Machine-learning estimates, not calculations

| Formula | Functional | Remark | W_sep [J/m^2] |
|---|---|---|---|
| Fddd TiSi2(010) on P63/mmc Mg(10-11) | ML-estimated r2SCAN+rVV10 | - | 1.8 |
| I4/mcm TlInSe2 (211) covered by Cmcm ScSi (111) | ML-estimated r2SCAN+rVV10 | this method failed a lab check: work of separation | 1 |
| Fm-3m Be2C (111) covered by P4/mcc NbTe4 (111) | ML-estimated r2SCAN+rVV10 | this method failed a lab check: work of separation | 0.5 |
| P63/mmc Zr (10-11) covered by C2 Ni5Ge3 (110) | ML-estimated r2SCAN+rVV10 | - | 4.2 |
| P-3m1 MgBr2(0001) on R-3m TlErS2(0001) | ML-estimated r2SCAN+rVV10 | - | 0.2 |
| Fm-3m Al(111) on Pm-3n Nb3Te(110) | ML-estimated r2SCAN+rVV10 | - | 4.5 |
| P-421m BaS3 (101) covered by Fmmm Cs2P3 (111) | ML-estimated r2SCAN+rVV10 | - | 0.4 |
| Fd-3m Si (100) covered by Fm-3m Co (100) | ML-estimated r2SCAN+rVV10 | this method failed a lab check: work of separation | 3.5 |
| Pm-3m ScPt3 (111) covered by Fm-3m Co2FeAl (110) | ML-estimated r2SCAN+rVV10 | - | 3.9 |
| R-3m KErTe2 (0001) covered by Pm-3m VTc (111) | ML-estimated r2SCAN+rVV10 | this method failed a lab check: work of separation | 0.7 |
| NiAl (110)/ZrO2 (101) (tetragonal zirconia structure) interface | ML-estimated r2SCAN+rVV10 | this method failed a lab check: a work of adhesion's change between two substrates | 1 |
| P63/mmc BN (0001) covered by Fm-3m GeTe (100) | ML-estimated r2SCAN+rVV10 | - | 0.3 |
| F-43m ScNiSb(110) on P-43m Cu3TaTe4(110) | ML-estimated r2SCAN+rVV10 | - | 1.1 |
| Pm-3m HoTl(110) on Pm-3n Nb3Au(100) | ML-estimated r2SCAN+rVV10 | - | 3 |
| R-3m Ca2AsI (10-14) covered by Im-3m W (110) | ML-estimated r2SCAN+rVV10 | this method failed a lab check: work of separation | 1.5 |
| Fddd RuAl2 (111) covered by Ibam SiS2 (110) | ML-estimated r2SCAN+rVV10 | - | 0.3 |
| Pm-3m CsPbF3 (110) covered by P43212 ZnP2 (001) | ML-estimated r2SCAN+rVV10 | - | 0.5 |
| P6/mmm AlB2 (10-11) covered by P4/mmm NbRu (101) | ML-estimated r2SCAN+rVV10 | - | 4 |
| Pmc21 ScAlN2(010) [wurtzite (10-10)] on R-3c AlF3(10-14) | ML-estimated r2SCAN+rVV10 | - | 2.3 |
| R-3c InF3 (10-14) covered by Cmcm ZrGe2 (001) | ML-estimated r2SCAN+rVV10 | this method failed a lab check: work of separation | 1.5 |
| P21/m V2O5 (001) covered by P-3m1 MgI2 (0001) | ML-estimated r2SCAN+rVV10 | - | 0.2 |
| P63/mmc Ti (10-11) covered by Fm-3m LaS (100) | ML-estimated r2SCAN+rVV10 | - | 1.9 |
| R-3m RbHoSe2 (10-14) covered by Fd-3m LiGa (110) | ML-estimated r2SCAN+rVV10 | this method failed a lab check: work of separation | 0.7 |
| P6/mmm HfB2 (10-11) covered by P4/nmm TaMoN (001) | ML-estimated r2SCAN+rVV10 | - | 2.4 |